| compound | symmetry | functional | result |
|---|---|---|---|
| LaScCu2 | P4332 | ML-r2SCAN meta-GGA | predicted energy gap 0.0 eV |
| HgCd2MgSe4 | P-43m, No. 215 | ML-r²SCANh | electronic contribution to the dielectric constant 6.2 |